| Formula | Symmetry | Case | Theory | Remark | Result |
|---|---|---|---|---|---|
| europium dysprosium silver sulfide EuDyAgS₃ | Pnma, no. 62 | - | ML-r2SCAN+rVV10 | - | shear elastic modulus 33.1 GPa |
| silver magnesium scandium fluoride AgMgScF₆ | P-31c, no. 163 | - | ML-r²SCAN | - | bulk modulus B 51.3 GPa |
| lead scandium nitride PbSc₃N₂ | P6₃/mmc, no. 194 | V(N) migration, path: the easiest | ML-r2SCAN on a learned potential's paths | - | diffusion barrier 2.98 eV |
| FeSn₄P₆O₂₄ | P1, no. 1 | neutral missing oxygen atom (VO), O-rich | ML-r²SCAN | - | defect formation energy 3.71 eV |
| GaP/InP on InP(110) | - | - | ML-HSE06 + spin-orbit coupling | this method failed a lab check | band offset CBM(InP) − CBM(GaP) 0.10 eV |
| V6W5Cr | Immm | (001) surface | ML-r²SCAN | - | workfunction 4.78 eV |
| CaYNi intermetallic | C2/m, no. 12 | - | ML-r²SCAN | - | bare plasma frequency ωpl 2.78 eV |
| TiBi₁₂In₃ intermetallic | Im-3m, no. 229 | (110) face | ML-r²SCAN | - | workfunction 4.04 eV |
| BaAg2F8 | I-4 | - | ML-r²SCAN | - | estimated E_gap 2.15 eV |
| Mn | Fm-3m | dilute Ag solute | ML-r²SCAN | - | E_sol relative to the pure solute element 0.55 eV |
| tantalum ruthenium nitride TaRu₂N | Fm-3m, no. 225 | - | ML-r²SCAN | - | shear elastic modulus 131 GPa |
| amorphous In54N30Sn16 oxide | - | - | ML-r²SCAN | a learned potential made the glass | static relative permittivity εr 14.1 |